The numbers that follow are not calculations or measurements: all are machine-learned estimates of what the specified method would give. Some random noise has been added.

The ML-predicted HSE06 data give the binding energy (positive if they attract) (between neutral defects) for a Zr–vacancy defect pair (Zr_i–V_Se) in zincblende ZnSe (F-43m) as 2.6 eV.
The ML-predicted HSE06 number for the binding energy (positive if they attract) (between neutral defects) of the Bi_C-S_i complex in 3C-SiC is 1.8 eV.
In ML-predicted HSE06, the binding energy (positive if they attract) (between neutral defects) associated with a Na_{W}-V_{W} pair in 2H-tungsten(IV) selenide is 0.9 eV.
Modelling interstitial Nb complexed with interstitial Ti in wurtzite beryllium oxide (P6₃mc, hexagonal) with ML-predicted HSE06, one finds that the binding energy (positive if they attract) (between neutral defects) is 1.2 eV.
The short answer is that the ML-predicted HSE06 binding energy (positive if they attract) (between neutral defects) for the Al(B)-Zn(i) complex in c-BN is 0.8 eV.
We report the ML-predicted HSE06 E_bind (isolated defects minus complex) for neutral pair from neutral constituents for interstitial Au next to interstitial O in CaF2 (Fm-3m) as 2.1 eV.
The entry for substitutional Ca on the Zr site adjacent to interstitial Hf in HfO$_4$Zr (Pc, no. 7, an ordered alloy) records the ML-predicted HSE06 binding energy (positive if they attract) (between neutral defects) as 6.6 eV.
For Al<sub>i</sub>–Na<sub>i</sub> in rutile (titanium dioxide), the association energy (> 0 is attractive) for neutral defects at the ML-predicted HSE06 level of theory is 0.4 eV.
For a system consisting of Bi on O's site next to interstitial Au in anatase TiO2 (I41/amd), the ML-predicted HSE06 pair binding energy (neutral pair from neutral constituents, energy cost of separating the pair) is 0.95 eV.
As for the P_Te-Ta_i associate in ZnTe (F-43m), the association energy (neutral defects, positive = bound) with ML-predicted HSE06 comes out at 2.1 eV.
In this work, the defect-defect binding energy for monolayer MoSe2 containing a single Mn adatom and a single N atom replacing Se as nearest neighbours (remark: all defects neutral) at the ML-predicted HSE06 level is 1.64 eV.
When Br on O's site next to Ru on Ti's site in rutile TiO2 (P42/mnm) is treated with ML-predicted HSE06, the pair binding energy (neutral pair from neutral constituents, isolated defects minus complex) is about 2.6 eV.
Within ML-predicted HSE06, the complex binding energy for neutral pair from neutral constituents (energy released on pairing) for Be replacing Hf neighboring W in an interstitial position in ferroelectric orthorhombic HfO2 comes to 7.7 eV.
In the ML-predicted HSE06 description of a vacancy of O next to As on Mg's site in MgO (Fm-3m), the association energy for neutral defects (isolated defects minus complex) is 3.2 eV.
In ML-predicted HSE06, the E_bind (neutral defects, energy cost of separating the pair) associated with a complex of a Cr atom occupying a Ga lattice site and a Bi atom occupying an As lattice site (Cr_Ga–Bi_As) in zinc blende gallium arsenide (#216) is 0.18 eV.
